Properties predicted by machine learning:

With ML-r²SCAN+rVV10, we obtain for the Pd (111)–rock salt-structured KCl (001) interface (remark: this method failed a lab check) a work of separation of 0.56 J/m².

Calculations on the Ru (0001)–C49-structured HfSi₂ (101) interface with ML-r²SCAN+rVV10 (remark: this method failed a lab check) yield a work of separation of 4.41 J/m².

With ML-r²SCAN+rVV10, we obtain for RuAl(110) on Ta2C(01−12) (anti-CdI2 structure) (remark: this method failed a lab check) a work of separation of 3.95 J/m².

Calculations on the Bi (0001)–TiSi-terminated Mn5Si3-structured Ti₅Si₃ (0001) interface with ML-r²SCAN+rVV10 (remark: this method failed a lab check) yield a work of separation of 1.28 J/m².

Calculations on the Nb (110)–thortveitite-structured Y₂Si₂O₇ (110) interface with ML-r²SCAN+rVV10 (remark: this method failed a lab check) yield a work of separation of 1.40 J/m².

Calculations on the Al₃Sc (111)–TiO₂ (110) (brookite type) interface with ML-r²SCAN+rVV10 (remark: this method failed a lab check) yield a work of separation of 1.44 J/m².

Calculations on Ag(001) on Li2SiO3(100) (lithium metasilicate structure) with ML-r²SCAN+rVV10 (remark: this method failed a lab check) yield a work of separation of 0.46 J/m².

Calculations on the Cu₃Au (111)–Si-terminated A15-structured Mo₃Si (110) interface with ML-r²SCAN+rVV10 (remark: this method failed a lab check) yield a work of separation of 2.95 J/m².

Calculations on the Sb (0001)–wurtzite-structured ZnO (11−20) interface with ML-r²SCAN+rVV10 (remark: this method failed a lab check) yield a work of separation of 0.56 J/m².

Calculations on Ir(001) on Sn-ended Zr2SnC(0001) (211 MAX structure) with ML-r²SCAN+rVV10 (remark: this method failed a lab check) yield a work of separation of 4.37 J/m².

Calculations on the Sn (100)–C (001) (diamond type) interface with ML-r²SCAN+rVV10 (remark: this method failed a lab check) yield a work of separation of 2.13 J/m².

Calculations on Pd(001) on V-ended V3Si(001) (A15 structure) with ML-r²SCAN+rVV10 (remark: this method failed a lab check) yield a work of separation of 4.98 J/m².

Calculations on AgMg(110) on TaN(001) (rock salt structure) with ML-r²SCAN+rVV10 (remark: this method failed a lab check) yield a work of separation of 1.75 J/m².

Calculations on Rh(001) on TiSi-ended Ti5Si3(0001) (Mn5Si3 structure) with ML-r²SCAN+rVV10 (remark: this method failed a lab check) yield a work of separation of 5.47 J/m².

With ML-r²SCAN+rVV10, we obtain for the Pd (001)–rock salt-structured SrO (001) interface (remark: this method failed a lab check) a work of separation of 1.20 J/m².

Calculations on the CuPd (110)–rock salt-structured BaO (110) interface with ML-r²SCAN+rVV10 (remark: this method failed a lab check) yield a work of separation of 1.30 J/m².

Calculations on Mo(110) on Ti-ended Ti2SC(0001) (211 MAX structure) with ML-r²SCAN+rVV10 (remark: this method failed a lab check) yield a work of separation of 4.74 J/m².

Calculations on the Fe (110)–B-terminated aluminium diboride-structured VB₂ (0001) interface with ML-r²SCAN+rVV10 (remark: this method failed a lab check) yield a work of separation of 5.05 J/m².

Calculations on Ba(110) on Ti-ended PbTiO3(100) (tetragonal perovskite structure) with ML-r²SCAN+rVV10 (remark: this method failed a lab check) yield a work of separation of 1.92 J/m².

With ML-r²SCAN+rVV10, we obtain for the Ag (001)–C40-structured TaSi₂ (10−11) interface (remark: this method failed a lab check) a work of separation of 2.26 J/m².

With ML-r²SCAN+rVV10, we obtain for the Pt (001)–TaN (11−20) (ε-TaN type) interface (remark: this method failed a lab check) a work of separation of 2.90 J/m².

Calculations on the La (111)–rock salt-structured ZrN (110) interface with ML-r²SCAN+rVV10 (remark: this method failed a lab check) yield a work of separation of 3.11 J/m².

With ML-r²SCAN+rVV10, we obtain for the Ga (010)–C (110) (diamond type) interface (remark: this method failed a lab check) a work of separation of 3.15 J/m².

With ML-r²SCAN+rVV10, we obtain for Li(110) on Ti-ended TiB2(0001) (aluminium diboride structure) (remark: this method failed a lab check) a work of separation of 2.18 J/m².